La4CTe2S (P2/m, No. 10) by ML-DFT-r2SCAN -> width of the hyperbolic region 0.00 eV